Estimates, from a fitted model

compound | ML-estimated enthalpy of formation ΔH_f [eV/atom]
Mn2.85Zn0.15N1.95 is -0.42
V2Mo5 is -0.10
LuS0.95O0.05F is -3.23
BiO3 is -0.72
Al2Ge2Pb2O9 is -2.25
BeS0.94Te0.06O4 is -2.04
HoS2 is -1.95
SrTaN2 is -1.50
KHg2Mo2ClO11 is -1.31
ClPd3 is -0.27
MnNi6S2O10 is -1.40
La2Br3N is -2.24
CsGaI4 is -1.05
Ni7S8 is -0.47
Rb3NaBeAs2 is -0.50
Fe2S3 is -0.54